Calculated results with some random noise added

- germanium (#227), As diffusing interstitially, diamond-cubic, net charge 0, unpaired electrons: 1: approximate HSE 3D migration barrier 0.33 eV
- alumina (#167), vacancy-mediated Si diffusion on the Al sublattice, corundum, doubly negative: approximate r²SCAN barrier to migration along the (0 0 1) plane 2.57 eV
- LiTaO3 (R3c), P migration by the interstitial mechanism, rhombohedral, charge +5: approximate r²SCAN (remark: In r2SCAN a form with the displaced host atom further from the guest, or the host further rearranged, lies up to 1.1 eV below the lowest compact form; The lowest form's or the saddle's largest moves, in the smaller cell and then in HSE06, add up to over 0.8 Å, so HSE06's value is less sure) 3D migration barrier 1.84 eV
- magnesium oxide (#225), vacancy-mediated N diffusion on the O sublattice, rock-salt, singly positive: approximate HSE 3D migration barrier 2.35 eV
- zinc telluride (#216), P diffusing interstitially, zinc-blende, singly negative: approximate r²SCAN (remark: The final single points moved r2SCAN's barrier by -0.15 eV, so it depends on the k-points, or on which electronic state a run finds) barrier to migration along, but not necessarily only along, [1 0 -1] 0.77 eV
- hafnium oxide (#14), vacancy-mediated Mg diffusion on the Hf sublattice, monoclinic, net charge -6: approximate HSE (remark: The guest and the vacancy have formal charges of one sign, so they may repel, and be kept together only by the definition) E_mig along [0 0 1] 2.42 eV
- molybdenum (#229), vacancy-mediated vanadium diffusion on the Mo sublattice, bcc: approximate r²SCAN 3D migration barrier 1.93 eV
- Si (Fd-3m), Ru migration by the interstitial mechanism, diamond-cubic, charge 0, unpaired electrons: 2: approximate HSE (remark: By the program's test, r2SCAN's top is a crossing of two electronic states, and not a smooth saddle) 3D migration barrier 1.27 eV